Estimates from a network trained on simulations

[ML-r²SCAN+rVV10] F-43m GaAs(110) on Fm-3m PbSe(110) (remark: this method failed a lab check): W_sep = 0.60 J m-2
[ML-r²SCAN+rVV10] tetragonal NbAs (001)/trigonal SrZn2P2 (0001) (remark: this method failed a lab check): W_sep = 2.67 J m-2
[ML-r²SCAN+rVV10] F-43m AlP(100) on I-42d CuAlSe2(110) (remark: this method failed a lab check): W_sep = 1.34 J m-2
[ML-r²SCAN+rVV10] tetragonal Mn2Au (001)/foordite SnNb2O6 (100) (remark: this method failed a lab check): W_sep = 1.17 J m-2
[ML-r²SCAN+rVV10] monoclinic La2Si2O7 (011)/hexagonal MoSe2 (0001) (remark: this method failed a lab check): W_sep = 0.35 J m-2
[ML-r²SCAN+rVV10] P63mc BeO(11-20) on I4/mmm Bi2O2Se(101), fit 2 (remark: this method failed a lab check): W_sep = 0.36 J m-2
[ML-r²SCAN+rVV10] rhombohedral NaInSe2 (10-14)/delafossite PtCoO2 (01-12) (remark: this method failed a lab check): W_sep = 0.90 J m-2
[ML-r²SCAN+rVV10] hexagonal GaS (0001)/cubic C (110), fit 2 (remark: this method failed a lab check): W_sep = 0.30 J m-2
[ML-r²SCAN+rVV10] tetragonal PbTiO3 (210)/hexagonal Si3N4 (10-10) (remark: this method failed a lab check): W_sep = 2.63 J m-2
[ML-r²SCAN+rVV10] orthorhombic Rb2ZnCl4 (011)/L21 Co2MnSn (111) (remark: this method failed a lab check): W_sep = 0.87 J m-2
[ML-r²SCAN+rVV10] tetragonal WB (001)/spinel MgSc2S4 (110) (remark: this method failed a lab check): W_sep = 1.02 J m-2
[ML-r²SCAN+rVV10] fcc Pt (111)/hexagonal Pd2Si (10-10), fit 2 (remark: this method failed a lab check): W_sep = 3.95 J m-2
[ML-r²SCAN+rVV10] orthorhombic CuTe (001)/trigonal Zr5Te6 (10-11) (remark: this method failed a lab check): W_sep = 0.47 J m-2
[ML-r²SCAN+rVV10] R-3m BaGeF6(01-12) on P21/c Pb2O3(100) (remark: this method failed a lab check): W_sep = 0.41 J m-2
[ML-r²SCAN+rVV10] rhombohedral Al2O3 (01-12)/cubic PbSe (111) (remark: this method failed a lab check): W_sep = 0.42 J m-2
[ML-r²SCAN+rVV10] I4/mmm Sr4As2O(001) on Fd-3m Si(110), fit 2 (remark: this method failed a lab check): W_sep = 1.05 J m-2
[ML-r²SCAN+rVV10] P63/mmc Nb2AlC(0001) on Fm-3m ZrO2(110) (remark: this method failed a lab check): W_sep = 2.25 J m-2
[ML-r²SCAN+rVV10] Fm-3m La(100) on F-43m BN(110) (remark: this method failed a lab check): W_sep = 1.72 J m-2
[ML-r²SCAN+rVV10] rock-salt ThP (100)/orthorhombic SiS2 (110) (remark: this method failed a lab check): W_sep = 0.40 J m-2
[ML-r²SCAN+rVV10] hexagonal Ti (0001)/cubic KHgF3 (100) (remark: this method failed a lab check): W_sep = 5.61 J m-2
[ML-r²SCAN+rVV10] hexagonal Tc (10-10)/α-ThSiO4 (100) (remark: this method failed a lab check): W_sep = 1.44 J m-2
[ML-r²SCAN+rVV10] orthorhombic Sr2Ge (100)/rhombohedral MgTiO3 (0001) (remark: this method failed a lab check): W_sep = 1.64 J m-2
[ML-r²SCAN+rVV10] P63/mcm Sc5Ge3(0001) on Im-3m W(110) (remark: this method failed a lab check): W_sep = 3.59 J m-2
[ML-r²SCAN+rVV10] L12 ScRh3 (100)/tetragonal SrAu2O4 (112) (remark: this method failed a lab check): W_sep = 4.33 J m-2